Estimates, from a fitted model

For each compound: ML-estimated electron affinity [eV]; ML-estimated band gap [eV]; ML-estimated formation enthalpy per atom [eV/atom]
Y2Te3 4.0 1.15 -1.61
SiP4H29C10Br5 2.1 4.78 -0.21
K2NaDy2Sb3 2.1 0.79 -0.84
Sn0.99Cd0.01O2 (space group P42/mnm) 6.0 3.78 -2.00
SiCBr3N2F5 3.2 4.59 -1.25
HfGe3S8 4.4 2.40 -0.73
Cd2O 4.2 0.84 -0.73
AlH5CN2O3 1.3 6.17 -1.17
C2N2O7 3.6 4.39 -0.32
As0.93Sb0.07 4.2 0.81 0.00
K6Ba3GaAs5 1.4 1.00 -0.83
BeCuO2 4.3 2.15 -1.92
Nd0.3La1.7O3 0.30 5.18 -3.74
IF 4.7 2.18 -0.87
ZnH8O2S2N6 2.7 4.26 -0.21
HgIZn3Cl6 3.8 3.84 -1.16
SH6NSnCl3 3.1 3.28 -0.59
AlSb0.3P0.7 (space group F-43m) 4.3 1.86 -0.61
CdH8C2S2Br2N4 2.7 3.94 -0.30
RbK0.5Na1.5Sb 1.7 0.93 -0.52
PbI4 (space group Pa-3) 4.2 1.63 -0.32
BaSn2Sb2 3.3 0.17 -0.53
Sc0.6Al0.4N (space group P63mc) 1.9 3.08 -1.88
Ta2GeH5CBr3 3.7 2.55 -0.50